Crystal  Symmetry  System  Theory  Result
FrBiO2  Pbcm  -  ML-r2SCAN  electronic part of the relative permittivity at the r²SCAN level 3.72
Pt2Fe2O7  C2/c  Fe–Pt exchange defect, charge: 0  ML-r2SCAN+U  E_f (close antisite pair) 0.95 eV